monoclinic Na₂CdSnTe₃Se (Cm), 300 K; ML-r²SCAN+rVV10; κL (isotopically pure) 0.63 W m-1 K-1
Pa2Ge7V3Te12 (Cmm2), temperature: 300; ML-r²SCAN+rVV10; κL (avg., isotopically pure, 300 K, r2SCAN-BTE) 2.72 W m-1 K-1
tetragonal NiPt₇Se₈ (P4̄), temperature: 300; ML-r2SCAN; κL (avg., isotopically pure, 300 K, r2SCAN-BTE) 17.7 W m-1 K-1
CsNbW2S6 (P-62m), temperature: 300; ML-r²SCAN+rVV10; κL (avg., isotopically pure, 300 K, r2SCAN-BTE) 11.2 W m-1 K-1